| compound | symmetry | case | theory | remark | result |
|---|---|---|---|---|---|
| W(110) deposited on MgWO4(−111) (wolframite type) | - | - | ML-r2SCAN+rVV10 | this method failed a lab check | work of separation 1.69 J/m² |
| bilayer TiNbS4 | - | - | ML-r2SCAN+rVV10 | this method failed a lab check | work of separation 0.349 J/m² |
| K2Na6GePb3F16 | P-1 | - | ML-r2SCAN+U and HSE06 | - | εs 11.4 |
| Ge36Ga11Sb21Se32 glass | - | - | ML-r2SCAN+D3 | a learned potential made the glass | estimated energy gap excluding band tails 1.24 eV |
| monoclinic GeIrSe | P21 | I dopant on a Se site | ML-r2SCAN with HSE06 band edges | further charges may be stable | ε(+/0) − Ev 0.96 eV |
| rhombohedral Hf2Zr7N10 (10-14) surface | R-3m | - | ML-r²SCAN | - | meta-GGA (r2SCAN) adsorption energy for *H -0.58 eV |
| amorphous Mg40Al40Si20 oxide | - | - | ML-r²SCAN | a learned potential made the glass | energy of formation (E_form) -3.00 eV atom⁻¹ |
| orthorhombic LaSc2Pd | Cmcm | neutral missing Pd atom, palladium chemical potential at its upper limit | ML-r²SCAN | - | defect formation energy 2.54 eV |
| cubic TcBe4Si | F-43m | - | ML-r²SCAN | - | shear modulus 129 GPa |
| hexagonal ScTe(10-10)/cubic Si(111) interface | - | - | ML-r2SCAN+rVV10 | this method failed a lab check | work of separation 1.39 J/m² |
| Sb30Ge22P20Te28 glass | - | - | ML-r2SCAN+rVV10 | a learned potential made the glass | elastic modulus 31.9 GPa |
| cubic MgTiRu2 (110) surface | Fm-3m | - | ML-r²SCAN | - | surface energy σ 2.10 J/m² |